Estimates, from a fitted model

Columns: ML-estimated modulus of compression [GPa]; ML-estimated average volume per atom [Å³]
LaBi2BrO4 is 69, 18.18
K2Ca0.37Cu0.63C2O6 is 38.4, 14.08
Rh3B is 264, 11.94
NiMnNCl is 64, 14.47
Ba3ScAu6 is 53, 26.3
V3AgIr is 196, 14.45
In2TeSe6 (P4_2/mnm, No. 136) is 34.9, 26.6
EuRhTl3 is 55, 24.6
Cs4Pd3O14 is 21.7, 19.73
LiAg2Si is 84, 15.13
Ba2TiRh2Se2O2 is 75, 19.51
Na2ZnSi is 31.6, 23.4
ReFeSbRu is 226, 14.73
YbYCrAsO7 is 150, 12.07
NiRb6S4 (P6_3mc, No. 186) is 20.5, 33.4
Ca3Nd2Mn3TeO12 is 135, 13.07